Estimates, from a fitted model

For each compound: ML-estimated low-frequency dielectric constant; ML-estimated thermal conductivity κ [W/(m K)]
Na<sub>4</sub>Al<sub>3</sub>Si<sub>3</sub>FO<sub>12</sub> | 6.1 2.52
In0.92Ga0.08N | 13 35.6
LiCl<sub>0.3</sub>Br<sub>0.7</sub> (Fm-3m) | 13 1.44
Sr<sub>2</sub>NbIn<sub>0.95</sub>Al<sub>0.05</sub>La<sub>0.036</sub>O<sub>6.05</sub> | 26 2.64
H<sub>2</sub>Ti<sub>5.2</sub>Sn<sub>0.8</sub>O<sub>13</sub> (C2/m) | 34 2.55
AgTa<sub>0.32</sub>Nb<sub>0.68</sub>O<sub>3</sub> | 340 1.53
Ca<sub>2</sub>NdNbO<sub>6</sub> | 28 1.94
Hf3CrF11 | 7.1 2.20
YbF<sub>2.85</sub>Cl<sub>0.15</sub> | 11 2.10
SrTa<sub>2</sub>GeO<sub>8</sub> | 36 2.14
VPb<sub>2</sub>IO<sub>7</sub> | 29 0.83
Ba<sub>2</sub>HoCe<sub>0.0036</sub>NbBi<sub>0.0144</sub>O<sub>6.04</sub> | 41 2.90
TlBa2PrCu1.85Ni0.15O7 | 24 2.12
NaSm<sub>2</sub>AlS<sub>5</sub> | 17 1.24
Pb5Nb2Ta2O15 | 200 1.20
CuSO<sub>3</sub> | 7.2 1.86
Tm2Ir3S9 | 14 6.2
Zn<sub>2</sub>O | 11 8.3
PbHf<sub>0.08</sub>Ti<sub>0.92</sub>O<sub>3</sub> | 120 2.09
Ca<sub>3</sub>Sr<sub>2</sub>Ta<sub>4</sub>O<sub>15</sub> | 35 1.46
Hf<sub>3</sub>Sn<sub>0.2</sub>Hg<sub>0.8</sub>O<sub>8</sub> | 20 2.34
Ti<sub>3</sub>BeCl<sub>14</sub> | 5.2 1.04
Ba<sub>13</sub>Dy<sub>8</sub>Mg<sub>4</sub>Ir<sub>4</sub>O<sub>37</sub> | 16 2.15
O<sub>3</sub>TbY | 18 3.12
Zn<sub>0.75</sub>Co<sub>0.25</sub>O | 11 8.7
Ca2CoO7Ti2 | 34 2.02
MgGaON | 9 20.9
SrSiSnO<sub>5</sub> | 15 3.00
AsMnO<sub>3</sub> | 10 3.07
Mn<sub>2</sub>As<sub>2</sub>RuSe<sub>2</sub>O<sub>12</sub> | 9 2.45
LiMg0.8Zn0.2PO4 | 7.3 2.70
BaInAlO<sub>4</sub> | 12 2.79